formula	symmetry	system	method	remark	result
single-layer TiS₃ contacted by Cu(111)	-	-	ML-r2SCAN+rVV10 with HSE06 band edges	this method failed a lab check	electron barrier height 0.19 eV
Ca2CrTaN4	P2/m	neutral N vacancy, N-rich	ML-r2SCAN meta-GGA	-	E_form 2.48 eV
monoclinic Sr₃Al₄Ga₆Ir₁₀	P2/c, no. 13	-	ML-r2SCAN meta-GGA	-	resistivity ρ at 300 K 36.3 micro-ohm cm
cubic Fe₄GaSn₃	Im3̄m, no. 229	-	ML-DFT (PBEsol)	-	estimated electronic band gap 0.00 eV
amorphous Si94Zr6 oxide	-	-	ML-r2SCAN+rVV10	a learned potential made the glass	material density 2.36 g cm⁻³
orthorhombic YSi(010) on tetragonal KInTe₂(100)	-	-	ML-r2SCAN+rVV10 with HSE06 band edges	this method failed a lab check	electron barrier height 0.03 eV
amorphous Ti75La18Si7 oxide	-	-	ML-r2SCAN+rVV10	a learned potential made the glass	material density 4.37 g cm⁻³
monoclinic GaSi₄C₄N	C2, no. 5	-	ML-r2SCAN meta-GGA	-	rigidity modulus 183 GPa
monoclinic Hg₂Zn₂Te₃Se	C2, no. 5	-	ML-r2SCAN+rVV10	-	K0 50.0 GPa
orthorhombic HfMgCN₃	Pnma, no. 62	-	ML-HSE06 hybrid DFT	-	estimated electronic band gap 0.38 eV
tetragonal Ag₃RuO₄(110) surface	P4₁22, no. 91	from the bulk band edges	ML-HSE06 hybrid DFT	-	E_vac − E_VBM 5.98 eV
rhombohedral In₂B₆Ir₃Pd₃	R3̄, no. 148	-	ML-r2SCAN meta-GGA	-	Drude plasma frequency 2.68 eV
PbZr0.75Ti0.25O3/PbSnO3 on SrTiO3(001)	-	-	an ML model of a dielectric-dependent hybrid + spin-orbit coupling	this method failed a lab check	VBM of PbZr₀.₇₅Ti₀.₂₅O₃ relative to PbSnO₃ 0.47 eV
monoclinic Ac₄SbO₄I	P2/m, no. 10	-	ML-r2SCAN+D4	-	K0 63 GPa
tetragonal Ga₄Cu₃Si₃BO₁₈	I4̄2d, no. 122	-	ML-HSE06 hybrid DFT	-	estimated electronic band gap 2.33 eV
monoclinic Cr(YF₄)F	C2/c, no. 15	-	ML-r2SCAN+U and HSE06	-	ε_inf 2.13
ZrVSi contact on In₂AsP(001)	-	-	ML-r2SCAN meta-GGA	-	interface energy -0.27 J/m²
orthorhombic Co₁₃Ir₃	Amm2, no. 38	-	ML-r2SCAN meta-GGA	-	formation energy from the elements 0.04 eV atom⁻¹
cubic ThN(111) on hexagonal TaB₂(0001)	-	-	ML-r2SCAN+rVV10	this method failed a lab check	interfacial work of separation 4.78 J/m²
PrMg2Co2	I4/mmm	-	ML-r2SCAN meta-GGA	-	formation energy from the elements 0.05 eV atom⁻¹
Ta3Fe2Co	P4/mmm	-	ML-r2SCAN meta-GGA	-	K0 213 GPa
hexagonal Ta₂GaC(0001) on rhombohedral B₆P(101̄1)	-	-	ML-r2SCAN+rVV10 with HSE06 band edges	this method failed a lab check	electron barrier height 1.24 eV
triclinic Fr₄Li₂ScAl₂NiBi₅	P1, no. 1	-	ML-r2SCAN+rVV10	-	effective mass of holes 1.52 m_0
P4/mmm Sr2Nb5O9(001) on P-3m1 CaZn2P2(0001), fit 3	-	-	ML-r2SCAN+rVV10	this method failed a lab check	interfacial work of separation 1.03 J/m²
orthorhombic HfPdSi₂(101) surface	Pmn2₁, no. 31	-	ML-RPBE	-	energy of adsorption of OH (GGA-RPBE) -1.23 eV
rhombohedral SrNi₂PtRhAu₁₁	R3m, no. 160	-	ML-r2SCAN meta-GGA	-	rigidity modulus 32.1 GPa
Ba2CaWO6	P-1	neutral W vacancy, W-rich	ML-r2SCAN meta-GGA	-	E_form 15.54 eV
orthorhombic TiFe₁₄Si(171) surface	Cmmm, no. 65	-	ML-r2SCAN meta-GGA	-	surface energy 2.46 J/m²
InAs/In0.25Al0.75As0.1875Sb0.8125 on InP(110)	-	-	ML-HSE06 + spin-orbit coupling	this method failed a lab check	VBM of InAs relative to In₀.₂₅Al₀.₇₅As₀.₁₈₇₅Sb₀.₈₁₂₅ -0.35 eV
TiO₂-SrO glass (27 mol% SrO, balance TiO₂)	-	-	ML-r2SCAN meta-GGA	a learned potential made the glass	ΔE_form -2.98 eV atom⁻¹
orthorhombic TiVCr	Amm2, no. 38	-	ML-r2SCAN meta-GGA	-	estimated electronic band gap 0.00 eV
orthorhombic ScBS₃	Pnma, no. 62	at 300 K	ML-r2SCAN meta-GGA	-	isotopically pure lattice thermal conductivity 6.6 W m⁻¹ K⁻¹